{"compound": "glassy Y26.8Hf11O62.2", "method": "ML-r2SCAN", "remark": "a learned potential made the glass", "low-frequency dielectric constant": 19.0}
{"compound": "Fr5InO4", "space_group": "P-42m", "method": "ML-r2SCAN+rVV10", "enthalpy of formation [eV atom⁻¹]": -1.38}
{"compound": "Ta3Ti21Se2N14", "space_group": "C2/m", "method": "ML-r2SCAN", "predicted bandgap energy [eV]": 0.00}
{"compound": "Sr2Ga9BO17", "space_group": "P-1", "method": "ML-r2SCAN", "enthalpy of formation [eV atom⁻¹]": -2.31}